Neural-network predictions for materials that may not exist

AlN (aluminum nitride) in P6_3mc, V_{Al} by ML-HSE06 (remark: further charges may be stable) => transition level above valence band (+1/0) 1.4 eV
CdMnO3 in Pna2_1, O vacancy diffusion, ion charge: -2, path: the easiest by ML-r²SCAN on a learned potential's paths => migration barrier 0.8 eV
Cd (0001) in contact with rock salt-structured LiCl (001) by ML-r²SCAN+rVV10 (remark: this method failed a lab check) => work of separation 0.3 J/m²
IO12P3Sr5 in P6_3/m by ML-r²SCAN => hole mass 3 m_e
BN6Nb10 in P-31m by ML-r²SCAN => bulk modulus 284 GPa
AuCs4In5Rb4Tl6 in R3 by ML-r²SCAN+rVV10 => bulk modulus 14 GPa
InBiO3 in Pnma by ML-r²SCAN+rVV10 => estimated band gap 3.0 eV
Cr4Cu3Te8 in Imm2 by ML-HSE06 => estimated band gap 0.0 eV
As2LaP2 in P4/nmm by ML-r²SCAN, quasi-harmonic to first order => mean linear thermal expansion at 300 K by r2SCAN 15 10⁻⁶/K
F6Ge5MoN6Ti3 in Pmmn by ML-HSE06 => estimated band gap 0.5 eV
Mg3As2 (magnesium arsenide) in P-3m1, P_{As}, Δμ at the growth limit of lowest defect ΔHf by ML-r²SCAN+rVV10 with HSE06 band edges (remark: further charges may be stable) => formation energy with Fermi level in mid gap 0.1 eV
Al in Fm-3m, dilute V solute by ML-r²SCAN => heat of solution from its element -0.7 eV
GeMg4N4 in I-4, (1 2 0) surface plane by ML-r²SCAN => ionization potential 4.0 eV
GeHo6Ti2 in Immm by ML-r²SCAN, from the Fermi surface => mean plasma frequency 1.4 eV
O impurity in Ni at T = 400 K by ML-r²SCAN => free energy of segregation to grain boundaries -1.3 eV
KAlSiSe4 in I222, at 300 K by ML-r²SCAN+rVV10 => isotopically pure lattice thermal conductivity 1.6 W/(m K)